Neural-network predictions for possibly hypothetical materials (not first-principles results):

[ML-r2SCAN+rVV10 with HSE06 band edges] Pt3Te4(0001) (R-3m)/ZnGeAs2(100) (I-42d) stack (remark: this method failed a lab check): n-type Schottky barrier height = 0.79 eV
[ML-r2SCAN+rVV10 with HSE06 band edges] PdSb2(100) (Pa-3)/Ge2Sb2Te5(0001) (P-3m1) stack (remark: this method failed a lab check): n-type Schottky barrier height = 0.14 eV
[ML-r2SCAN+rVV10 with HSE06 band edges] Pr(0001) (P63/mmc)/ZrO2(100) (P42/nmc) stack, coincidence cell 4 (remark: this method failed a lab check; 4f levels left out): n-type Schottky barrier height = 0.85 eV
[ML-r2SCAN+rVV10 with HSE06 band edges] Au(110) (Fm-3m)/Pb3O4(100) (Pbam) stack (remark: this method failed a lab check): n-type Schottky barrier height = 0.12 eV
[ML-r2SCAN+rVV10 with HSE06 band edges] Au(100) (Fm-3m)/InF3(01-12) (R-3c) stack, coincidence cell 2 (remark: this method failed a lab check): n-type Schottky barrier height = 1.35 eV
[ML-r2SCAN+rVV10 with HSE06 band edges] Ti(0001) (P63/mmc)/SiO2(101) (I-42d) stack (remark: this method failed a lab check): n-type Schottky barrier height = 2.43 eV
[ML-r2SCAN+rVV10 with HSE06 band edges] AuZn(110) (Pm-3m)/CaPdF6(01-12) (R-3) stack (remark: this method failed a lab check): n-type Schottky barrier height = 0.89 eV
[ML-r2SCAN+rVV10 with HSE06 band edges] Fm-3m Al(111) on Pn-3m GeC2N4(111) (remark: this method failed a lab check): n-type Schottky barrier height = 1.82 eV
[ML-r2SCAN+rVV10 with HSE06 band edges] TaSb2(001) (C2/m)/Ag2O(110) (Pn-3m) stack (remark: this method failed a lab check): n-type Schottky barrier height = 0.04 eV
[ML-r2SCAN+rVV10 with HSE06 band edges] Fm-3m Pt(111) on Pbca ZnAs(100) (remark: this method failed a lab check): n-type Schottky barrier height = 0.84 eV
[ML-r2SCAN+rVV10 with HSE06 band edges] WSi2(001) (I4/mmm)/PbS(100) (Fm-3m) stack (remark: this method failed a lab check): n-type Schottky barrier height = -0.12 eV
[ML-r2SCAN+rVV10 with HSE06 band edges] Ni3Sn4(001) (C2/m)/SiO2(101) (P43212) stack, coincidence cell 3 (remark: this method failed a lab check): n-type Schottky barrier height = 3.50 eV